Output of a DFT surrogate for real and hypothetical materials

- a-CoTaBTe (atomic ratio Co:Ta:B:Te = 19:6:29:46): ML-r²SCAN (remark: a learned potential made the glass) formation energy 0.0 eV/atom
- a-Ca–Si–O (23.5 at.% Ca, 17.7 at.% Si and 58.8 at.% O): ML-r2SCAN+rVV10 (remark: a learned potential made the glass) formation energy -3.2 eV/atom
- amorphous Hf82Al12Mg6 oxide: ML-r2SCAN+rVV10 (remark: a learned potential made the glass) formation energy -3.6 eV/atom
- amorphous W92Lu8 oxynitride with 50% N: ML-r2SCAN+rVV10 (remark: a learned potential made the glass) formation energy -1.5 eV/atom